Estimated by a model fitted to DFT

NaTl-type LiGa(110) on a hexagonal Ru(10-10) substrate | surrogate r²SCAN+rVV10 | work of separation 3.29 J/m²
β-W(100) on an A15 Cr3Si(100) substrate | surrogate r²SCAN+rVV10 | work of separation 5.35 J/m²